Approximate values: calculated results with some random noise added.

Our approximate hybrid DFT (HSE06) estimate of the Ec − ε(−1/−2) for the C–Zn complex (C_O–Zn_Ga) in β-Ga2O3 is about 0.0 eV.
Evaluating the dopant segregation energy referenced to the bulk for P substituting for Si in plane 2 (site 2, 4 Si neighbors) at the a-Ni0.50Si0.50/Si interface, sample 2 with approximate r2SCAN (VASP, unrelaxed, cells: 4) gives about -0.9 eV.
Approximate r2SCAN+rVV10 with HSE06 band edges puts the band offset CBM(BiOCl) − CBM(WSeS) for a BiOCl/WSeS van der Waals heterostructure at about -0.81 eV.
For Te incorporated on Ge or Si sites at the boundary between the Ge layer and the underlying Si(001) (1.69×10¹⁴ per cm²), the energy of segregation from the silicon interior to the interface expected from approximate hybrid DFT (HSE06) is about -0.02 eV.
With exchange and correlation described by approximate hybrid DFT (HSE06), the metastable ε(+1/0) − Ev for the C–Ca complex (C_O–Ca_Zr) in monoclinic ZrO2 (No. 14) (remark: the host may rearrange around C_O–Ca_Zr(+1)) is about 3.5 eV.
Question: For a WSSe/PtSSe van der Waals heterostructure (remark: this method failed a lab check: barrier for holes), what is the band offset VBM(PtSSe) − VBM(WSSe) in approximate r2SCAN+rVV10 with HSE06 band edges? Answer: -0.6 eV.
Approximate hybrid DFT (HSE06) E_bind (neutral defects, positive means attraction) for the B–Zn complex (B_Si–Zn_Si) in Si: 0.59 eV.
The approximate DFT (r2SCAN) data give the energy of segregation from the silicon interior to the interface for aluminum substituted for germanium or silicon at the interface of Si0.5Ge0.5 grown on Si(111) (0.65×10¹⁴ per cm²) (remark: the alloy is an ordered stand-in) as about -0.3 eV.
Modelling a GaN channel with a Si0.7Sr0.3O1.7 dielectric (remark: a learned potential made the glass; this method failed a lab check: barrier for electrons) with approximate r2SCAN with hybrid band edges, one finds that the band offset CBM(Si0.7Sr0.3O1.7) − CBM(GaN) is 3.30 eV.
The approximate hybrid DFT (HSE06) prediction for the segregation energy from bulk Al0.25Ga0.75As of the Mg-for-Al or Mg-for-Ga substitution at the heterointerface of Al0.25Ga0.75As on (001)-oriented GaAs (1.56×10¹⁴ per cm²) is about 0.0 eV.
For GeS on PtSSe (remark: this method failed a lab check: barrier for holes), the band offset VBM(PtSSe) − VBM(GeS) expected from approximate r2SCAN+rVV10 with HSE06 band edges is about -0.43 eV.
Approximate DFT (r2SCAN) puts the ε(+2/+1) − Ev for an O monovacancy (V_O) in ceria (CeO2) (remark: a lower state of v_O(+1) may be missing) at about 2.19 eV.
